Read every value below as a machine-learned estimate of what the stated method would give, not as a calculation or measurement. Some random noise has been added.

The estimated HSE06 result for the complex binding energy (positive = bound) for neutral pair from neutral constituents of a bromine–hafnium defect pair (Br$_\text{Si}$–Hf$_\text{Si}$) in Si is 1.8 eV.
Estimated HSE06 binding energy (positive if they attract) (between neutral defects) for interstitial Mn next to interstitial S in diamond cubic Si (Fd-3m): 1.03 eV.
For interstitial Ru attached to a monovacancy with one B substituted in its first shell in diamond-cubic germanium, the estimated HSE06 trap binding energy (last interstitial only, all species neutral, positive if trapped) is about 4.5 eV.
Density functional theory with estimated HSE06 puts the overall binding energy for a cluster of one Mg and three Se substituted next to a vacancy in silicon-I (remark: all defects neutral) at about 9.5 eV.
The short answer is that the estimated HSE06 total cluster binding energy for a dopant-vacancy complex of composition CBi3V in diamond-cubic germanium (remark: all defects neutral) is 5.1 eV.
Within the estimated HSE06 approximation, the interstitial trapping energy (energy before capture minus energy after, neutral charge states throughout) for an extra Sc atom between lattice sites held at the vacancy-dopant cluster N3V in diamond cubic Si (Fd-3m) takes the value about 3.0 eV.
With estimated HSE06, the overall cluster binding energy (all species neutral, positive when more stable than the fully separated parts) for a vacancy decorated with two C and two Be on adjacent substitutional sites in diamond cubic Si (Fd-3m) is 3.9 eV.
Method: estimated HSE06; property: cluster binding energy (isolated neutral vacancy and dopants minus the neutral cluster); structure: a dopant-vacancy complex of composition SB3V in diamond-cubic germanium; value: 2.6 eV.
Estimated HSE06 | the defect in diamond-cubic germanium (Fd-3m) made by adding one H atom in an interstitial position to a complex of one vacancy and two N on adjoining lattice sites | sequential binding energy (energy with which the preformed neutral cluster holds one further neutral interstitial) | about 2.4 eV
We report the estimated HSE06 incremental binding energy (separate cluster and interstitial minus the combined complex, all neutral) for a single Na interstitial held at a vacant site bordered by two As in substitutional positions in diamond cubic Si (Fd-3m) as 2.0 eV.
We report the estimated HSE06 neutral-interstitial binding energy for the W interstitial trapped by a monovacancy with three Zn substituted in its first shell in α-Ge as about 2.6 eV.
The incremental binding energy (separate cluster and interstitial minus the combined complex, all neutral) that estimated HSE06 assigns to Zr at an interstitial site held at a vacancy decorated with three Sn on adjacent substitutional sites in diamond cubic elemental silicon is about 1.9 eV.
With estimated HSE06, the total complex binding energy (summed formation energies of the neutral constituents minus that of the neutral cluster) for the dopant-decorated vacancy SAl2V in diamond-cubic Ge (Fd-3m) is 3.48 eV.
The binding energy (positive if they attract) (between neutral defects) for a W interstitial defect neighboring a N interstitial defect in zinc-blende SiGe (ordered mixed crystal), according to estimated HSE06, is 1.3 eV.
The estimated HSE06 data give the total complex binding energy (summed formation energies of the neutral constituents minus that of the neutral cluster) for a dopant-vacancy complex of composition NAs2V in Si-I as 5.8 eV.
Estimated HSE06 | interstitial Mo held at the vacancy-dopant cluster ZnV in α-Ge (remark: all defects neutral) | binding energy of the added interstitial | 2.67 eV
According to estimated HSE06, the full dissociation energy (cost of separating the cluster into a vacancy and individual dopants, all neutral) for a complex of one vacancy and one P and three Zn on adjoining lattice sites in diamond-cubic Ge (Fd-3m) equals 4.2 eV.
In estimated HSE06, the total vacancy-dopant binding energy associated with a vacancy whose nearest neighbours include one Sb and one Al in diamond cubic silicon (Fd$\bar{3}$m) (remark: all defects neutral) is about 3.3 eV.
